A fitted model's guesses for materials that may not exist

At the ML-r²SCAN+rVV10 level, SnRb4Br6 in No. 162 shows a bulk modulus of 16.2 GPa. At the ML-r2SCAN level, GaCo3Ti2 in No. 194 shows a bulk modulus of 165 GPa. According to ML-r2SCAN, AuPt6Ag2Mg24 in No. 216 has a bulk modulus of 70 GPa. According to ML-r2SCAN, Ga8In3Zn3 in No. 71 has a bulk modulus of 58 GPa. According to ML-r²SCAN+U, Cr2As3 in No. 70 has a bulk modulus of 74 GPa. According to ML-PBEsol, CrV2B4 in Immm has a bulk modulus of 302 GPa. According to ML-r²SCAN+rVV10, AuPTe in No. 225 has a bulk modulus of 88 GPa. According to ML-r²SCAN+rVV10, Hf4PdCu in Cmmm has a bulk modulus of 141 GPa. At the ML-r2SCAN level, AgCrTiO4 in P-6 shows a bulk modulus of 150 GPa. According to ML-r²SCAN+U, CuGeV4O12 in C2 has a bulk modulus of 55 GPa. At the ML-r2SCAN level, Zn2Ir2SrB in No. 12 shows a bulk modulus of 117 GPa. At the ML-r²SCAN+rVV10 level, SbIrS in P213 shows a bulk modulus of 160 GPa.